Machine-learning estimates, not calculations

- monoclinic HfO₂, W atom occupying a Hf lattice site complexed with a W atom occupying a Hf lattice site: ML-hybrid DFT (HSE06) binding energy (positive if they attract) (Fermi level at mid-gap) 0.09 eV
- α-quartz SiO₂ [P3₂21], interstitial Ga diffusion, q=+1: ML-DFT (r2SCAN) migration barrier 0.28 eV
- Si [Fd-3m], Au migration by the interstitial mechanism, diamond-cubic, charge -1: estimated hybrid DFT (HSE06) migration barrier 0.59 eV
- 4H-SiC, N atom occupying a C lattice site complexed with a Fe interstitial: ML-predicted hybrid DFT (HSE06) binding energy (positive if they attract) (N_C(+1) + Fe_i(0) → N_C–Fe_i(+1)) 0.2 eV
- AlN (aluminum nitride), W atom occupying an Al lattice site complexed with a Zn atom occupying an Al lattice site: surrogate hybrid DFT (HSE06) binding energy (positive if they attract) (Fermi level at mid-gap) 0.8 eV
- MgO [Fm-3m], Nb on Mg's site next to a vacancy of O: surrogate hybrid DFT (HSE06) (remark: shallow levels aren't counted) transition level above valence band (+3/+2) 2.78 eV
- cubic Y₂O₃, As atom occupying an Y lattice site complexed with a Ge atom occupying an Y lattice site: estimated hybrid DFT (HSE06) binding energy (positive if they attract) (As_Y(0) + Ge_Y(-1) → As_Y–Ge_Y(-1)) 0.82 eV
- zircon (ZrSiO₄), Ca atom occupying a Si lattice site complexed with a Mn interstitial: estimated hybrid DFT (HSE06) binding energy (positive if they attract) (Ca_Si(-2) + Mn_i(0) → Ca_Si–Mn_i(-2)) 0.5 eV
- tetragonal SrTiO3 [I4/mcm], Ba on Sr's site next to interstitial H: estimated hybrid DFT (HSE06) binding energy (positive if they attract) (Fermi level at the host's own trapped hole's level) -0.19 eV
- zincblende BAs [F-43m], B-vacancy-assisted migration of B-site Be, q=+2: ML-predicted hybrid DFT (HSE06) migration barrier 3.18 eV
- GaN (gallium nitride), As atom occupying a N lattice site complexed with an Y atom occupying a Ga lattice site: surrogate hybrid DFT (HSE06) binding energy (positive if they attract) (As_N(+1) + Y_Ga(0) + h⁺ → As_N–Y_Ga(+2)) -0.04 eV
- ZnSe (zinc selenide), Zn-vacancy-assisted migration of Zn-site Lu, q=-1: ML-predicted hybrid DFT (HSE06) migration barrier 1.66 eV